ML estimates (not simulated directly).

Pd solute in Co at 600 K / ML-r2SCAN / grain-boundary segregation free energy ΔG_seg: -0.31 eV
Ta2C(01−12) (anti-CdI2 type) covered by Ag(001) / ML-r2SCAN+rVV10 (remark: this method failed a lab check) / work of separation (WoS): 2.69 J m-2
WO3(−101) (monoclinic tungsten trioxide type) covered by V(110) / ML-r2SCAN+rVV10 with HSE06 band edges / n-type barrier height: -0.10 eV
Y4In3N7 (C2/m, #12) / ML-HSE06 / clamped-ion dielectric permittivity ε(∞): 7.08
I41/amd HfSiO4(110) on P-3m1 BaMg2Bi2(10-11) / ML-r2SCAN+rVV10 with HSE06 band edges / Ev(HfSiO4) - Ev(BaMg2Bi2): -5.87 eV
amorphous SiO2/HfO2 interface modified by an oxide layer of 50 at.% Ga and 50 at.% Yb on a cation basis / ML-r2SCAN (remark: a learned potential made the glass; this method failed a lab check; the HfO2 is largely crystalline) / Vth shift: -0.069 V
NaAl(SeO3)2 (Pmn21, #31) / ML-r2SCAN / mh*: 2.80 m_e
La3BiO6 (R-3), interstitial H / an ML model of the study of a defect (r2SCAN, against HSE06's band edges) (remark: further charges may be stable) / E_f(defect) at EF = (EV + EC)/2 for the most favorable chemical potentials: 0.82 eV
MoB(112) (α-MoB type) covered by Rh(111) / ML-r2SCAN+rVV10 (remark: this method failed a lab check) / work of separation (WoS): 4.86 J m-2
junction between Ca0.5Sr0.5HfO3 and BaTiO3 on a (001) SrTiO3 substrate / an ML model of a dielectric-dependent hybrid + SOC (remark: this method failed a lab check) / Ev(Sr0.5Ca0.5HfO3) - Ev(BaTiO3): -0.77 eV
InSbO3 (Pccn, #56) / ML-r2SCAN+rVV10 / electron band mass: 0.59 m_e
amorphous Al79Mg21 oxynitride with 39% N / ML-r2SCAN+rVV10 (remark: a learned potential made the glass) / Young's modulus: 175 GPa
Mg3P4O13 (C2/c, #15) / ML-HSE06 / estimated band-gap energy: 7.56 eV
glassy tungsten-tantalum-cobalt-nitrogen (52 at.% W, 23 at.% Ta, 8 at.% Co and 17 at.% N) / ML-r2SCAN (remark: a learned potential made the glass) / formation energy: 0.04 eV atom⁻¹
Ti2SiTe2Au3Se4 (P63/mmc, #194) / ML-HSE06 / estimated band-gap energy: 0.00 eV
Ti2TaO2Ag(01-12) slab (P3121, #152) / ML-r2SCAN / surface energy γ: 1.62 J m-2
glassy aluminum-germanium-sulfur (25 at.% Al, 27 at.% Ge and 48 at.% S) / ML-r2SCAN+rVV10 (remark: a learned potential made the glass) / formation energy: -0.76 eV atom⁻¹
NbSeO4 (C2/c, #15) / ML-r2SCAN+U / mh*: 3.00 m_e
hexagonal C(0001)/Cu2ZnSnS4(100) junction / ML-r2SCAN+rVV10 (remark: this method failed a lab check) / work of interfacial separation: 0.20 J m-2
Fm-3m Rb2Se(111) on R-3m Cs2O(0001), fit 2 / ML-r2SCAN+rVV10 with HSE06 band edges / Ev(Rb2Se) - Ev(Cs2O): -0.85 eV
ScSi on ZnO(000-1) / ML-r2SCAN / interfacial energy σ: -5.20 J m-2
RbMgF3 (P63/mmc, #194) / ML-r2SCAN / estimated band-gap energy: 7.69 eV
Zn5Ge (Cmmm) / ML-r2SCAN / shear modulus G: 15.8 GPa
amorphous Al74Si15Zr11 oxide / ML-r2SCAN+rVV10 (remark: a learned potential made the glass) / formation energy: -3.23 eV atom⁻¹